formula, symmetry, functional, remark, highest zone-center phonon frequency [cm⁻¹]
Sn2PtPb2O8, Pc, ML-r2SCAN+U, without LO-TO splitting, 716
YPO4, I4_1/amd, ML-DFT-r2SCAN, without LO-TO splitting, 1065
CaGa2Te2Se2, C2, ML-r2SCAN+rVV10, without LO-TO splitting, 259
Y2TeSeO6F2, P2/m, ML-r2SCAN+U, without LO-TO splitting, 886